Predictions of a model fitted to DFT for known or invented materials:

We ran ML-r2SCAN+rVV10 shifted to the HSE06 gap on KInS2 in I4/mcm and found that its refractive index at 589 nm (across c) is 2.2.
When SbAsPSe2 in C2/m is calculated with ML-r2SCAN+rVV10, the estimated least direct gap slope with log volume is 2.0 eV.